Estimates for ideal, clean interfaces

estimated r2SCAN+rVV10 predicts that monoclinic Lu₂SiO₅(201̄) with a SnSe(100) [Pnma] overlayer has a work of separation of 0.53 J/m².

estimated r2SCAN+rVV10 predicts that Td-TaIrTe₄(001) with a hexagonal Ru₇B₃(0001) overlayer has a work of separation of 2.03 J/m².